According to ML-r2SCAN+rVV10, a-ZnInMgOx (Zn:In:Mg = 47:39:14) (remark: a learned potential made the glass) has a mass per unit volume of 5.89 g/cc.